Machine-learning estimates

Calculations on B₀.₄₃Al₀.₂₅Zr₀.₂₃Ge₀.₀₉O₁.₆₆ glass with ML-r2SCAN meta-GGA (remark: a learned potential made the glass) yield a static dielectric constant of 9.

With ML-r2SCAN meta-GGA, we obtain for the scandium zirconium carbide ScZr₃C₂ (P3̄m1) a shear elastic modulus of 57 GPa.

With ML-r2SCAN+rVV10, we obtain for Al₀.₃₉Se₀.₃₅Ge₀.₂₆ glass (remark: a learned potential made the glass) a material density of 4.1 g/cm3.

With ML-r2SCAN+rVV10, we obtain for Bi₀.₅₁Y₀.₄₉Ox glass (remark: a learned potential made the glass) a Young's modulus of 64 GPa.

Calculations on a (010)-oriented surface of niobium molybdenum oxide NbMoO₄ (Cmmm) (from the bulk band edges) with ML-r2SCAN+U yield an ionisation energy of 5.3 eV.

With ML-r2SCAN+rVV10, we obtain for the tantalum manganese palladium oxide Ta₂MnPd₃O₆ (P4/mcc) an E_form of -1.9 eV atom⁻¹.

With ML-HSE06 with spin–orbit coupling, we obtain for the interface of SiGe (Ge content 65.625%) with HgMgS (Hg content 6.25%) grown on Al₀.₀₆₂₅Ga₀.₉₃₇₅As(001) (remark: this method failed a lab check) a valence band offset (Si₀.₃₄₃₇₅Ge₀.₆₅₆₂₅ relative to Hg₀.₀₆₂₅Mg₀.₉₃₇₅S) of 2.4 eV.

With ML-r2SCAN+rVV10, we obtain for the (11-20) surface of Zr10ScZn3BiSb4As (P3) a surface energy per unit area of 1.6 J m-2.

With ML-r2SCAN, quasi-harmonic to first order, we obtain for Ta6W5Fe (Immm) an average linear CTE at 300 K (r2SCAN) of 6 ppm/K.

Calculations on β-Al1.25In0.25Ga0.5O3/β-Al0.25Ga1.75O3 on β-AlIn0.25Ga0.75O3(001) with an ML model of a dielectric-dependent hybrid with spin–orbit coupling (remark: this method failed a lab check) yield a valence band offset (β-Al₁.₂₅In₀.₂₅Ga₀.₅O₃ relative to β-Al₀.₂₅Ga₁.₇₅O₃) of -0.2 eV.

With ML-DFT (PBEsol), we obtain for a (131̄)-oriented surface of chromium zirconium selenide Cr₂ZrSe₄ (C2/m) a surface energy per unit area of 0.5 J m-2.

With ML-r2SCAN meta-GGA, we obtain for BeTe(110) with a Nb₃Rh overlayer a specific interface energy γi of 1.0 J m-2.

With ML-r2SCAN+rVV10, we obtain for GeS₃Zn (C222₁) (temperature: 300) a mean κ_lat at 300 K with no phonon–isotope scattering (r2SCAN phonon BTE) of 9 W/(m K).

With ML-r2SCAN meta-GGA, we obtain for a neutral nitrogen monovacancy (v_{N}) in manganese vanadium nitride MnVN₂ (P4/mmm) (N-rich) a formation enthalpy of 0.8 eV.

Calculations on the interface of PbTiO₃ with Sr₀.₅Pb₀.₅SnO₃ grown on SrSnO₃(001) with an ML model of a dielectric-dependent hybrid with spin–orbit coupling (remark: this method failed a lab check) yield a conduction band offset (Sr₀.₅Pb₀.₅SnO₃ relative to PbTiO₃) of 0.3 eV.

Calculations on amorphous Zr39Ga12Te15Se34 with ML-r2SCAN+rVV10 (remark: a learned potential made the glass) yield a Young's modulus of 58 GPa.